# Neural-network predictions (not calculations)

- β-Al0.75In0.5Ga0.75O3–β-In0.25Ga1.75O3 heterointerface on a (−201) β-Al0.5Ga1.5O3 substrate: an ML model of a dielectric-dependent hybrid with spin–orbit coupling (remark: this method failed a lab check) ΔEc (β-In0.25Ga1.75O3 relative to β-Al0.75In0.5Ga0.75O3) -0.2 eV
- SrGe2O5 (P-1): ML-r2SCAN high-frequency dielectric constant 3.6
- V2TiC2 (Immm): ML-r2SCAN Drude plasma energy ħΩ_p 3.7 eV
- glassy Si-Al-O-N (cation ratio Si:Al = 58:42, N/(N+O) = 0.5): ML-r²SCAN+rVV10 (remark: a learned potential made the glass) mass density ρm 2.9 g/cm³
- In6ThHf2I8Br6F4 (C2/m), for T = 300 K: ML-r²SCAN+rVV10 lattice thermal conductivity without isotope scattering 0.32 W/mK
- NbFe4Al3 (P4/mmm): ML-r2SCAN Drude plasma energy ħΩ_p 2.4 eV
- Ir2K6O9(010) (P21/c): ML-r2SCAN specific surface energy 0.4 J/m2
- W4Ti3C5(10-14) (R-3m): ML-r2SCAN electron work function 4.0 eV
- single-layer ZrS3 in contact with Ag(100): ML-r²SCAN+rVV10 with HSE06 band edges (remark: this method failed a lab check) n-type barrier height 0.1 eV
- ZrC/InGaP2(110) contact: ML-r2SCAN γ_int 0.2 J/m2
- BiInTa6(100) (F4132): ML-r2SCAN specific surface energy 2.0 J/m2
- RhRu12Sc3Hf6 (Cmcm): ML-r2SCAN formation energy from the elements -0.6 eV/atom
- Cd3H8C4S2N6O10 (P-1): ML-PBE0 εs 5.8
- GaLiGeS4 (I-4), gallium monovacancy, defect formation energy minimized over growth conditions: ML-r²SCAN with HSE06 band edges (remark: further charges may be stable) E_form (EF at midgap) 2.3 eV
- BaSnO3/LaScO3 on SrHf0.5Sn0.5O3(001): an ML model of a dielectric-dependent hybrid with spin–orbit coupling (remark: this method failed a lab check) ΔEc (LaScO3 relative to BaSnO3) 3.4 eV
- two-layer CrSe2Cl slab: ML-r²SCAN+rVV10 (remark: this method failed a lab check) ideal work of separation 0.29 J/m2
- Sr2Y12Mg6Ga3Au (P-62m): ML-r²SCAN, from the Fermi surface average plasma frequency ωp 1.7 eV
- glassy Ge–S (47 at.% Ge and 53 at.% S): an ML model of a learned potential ρ_mass 3.4 g/cm³
- Rb2CaH4(001) on an AlGaAs2(100) [zincblende (110)] substrate: ML-r²SCAN+rVV10 (remark: this method failed a lab check) work of separation W_sep 0.3 J/m2
- monolayer MoSi2N4 on NbS2: ML-r²SCAN+rVV10 with HSE06 band edges (remark: this method failed a lab check) n-type barrier height 2.0 eV
- Ta2N(10-10)/InSe(0001) [P63/mmc] interface: ML-r²SCAN+rVV10 with HSE06 band edges (remark: this method failed a lab check) n-type barrier height 0.5 eV
- germanium oxide(110) (Pa-3): ML-r2SCAN ionization potential (IP) 7.8 eV
- Zr3CdB4Bi(010) (Pm): ML-r2SCAN specific surface energy 0.3 J/m2
- ZnCd16Sr15O32 (C2/m): ML-r²SCANh formation energy from the elements -2.1 eV/atom